# Estimates from a network trained on simulations for materials that may not exist (not calculations)

orthorhombic Ca₁₅Ba₂Ge₆Te₆P₂₀ (Pbam) | ML-r2SCAN meta-GGA | predicted E_g: 0.55 eV
monoclinic LaKSiSe₄ (P2₁), v(Si)[0], Si-rich conditions | ML-r²SCAN+rVV10 | formation energy E_f: 3.50 eV
melt-quenched amorphous ZrO₂–WO₃–GeO₂ (62 mol% ZrO₂, 21 mol% WO₃, 17 mol% GeO₂) | ML-r²SCAN+rVV10 (remark: a learned potential made the glass) | density: 5.47 g/cc
cubic Fe₇Y₄Ge₆ (Im3̄m), (111) face | ML-DFT (PBEsol) | WF: 3.83 eV
SrCaSi (Pnma), Li on Ca's site | ML-r²SCAN with HSE06 band edges (remark: further charges may be stable) | acceptor ionization energy (0/-1): 0.01 eV
TaV₂ on a Si (110) substrate, with segregated Se | ML-r²SCAN with HSE06 band edges (remark: this method failed a lab check) | barrier height Φ_Bn: 0.37 eV
K₂Te (110) [Fm3̄m]/Ba₂OTe (001) [P4/nmm] stack | ML-r²SCAN+rVV10 with HSE06 band edges | valence band lineup (film measured from the substrate): -0.13 eV
cubic Al₆Ba₄O₁₂Te (I4̄3m), N(O) | an ML model of the study of a defect (r²SCAN, against HSE06's band edges) (remark: further charges may be stable) | E_form (mid-gap Fermi level, growth conditions favoring the defect): 1.48 eV
Bi (0001)/Sb₂O₃ (100) (valentinite structure) interface | ML-r²SCAN+rVV10 with HSE06 band edges | barrier height Φ_Bn: 1.35 eV
orthorhombic BeRb₂SiSe₄ (Fddd) | ML-HSE06 hybrid DFT | electronic contribution to the dielectric constant: 3.90
tetragonal Ga₂PdNiSr (I4̄m2) | ML-r2SCAN meta-GGA | plasma energy ħω_p: 5.17 eV
hexagonal AlV₃Ta₂ (P6₃/mmc), (101̄0) face | an ML model of the study of adsorption in HSE06+D4 (starting from r²SCAN's structures) | HSE06-D4 E_ad of H: -1.34 eV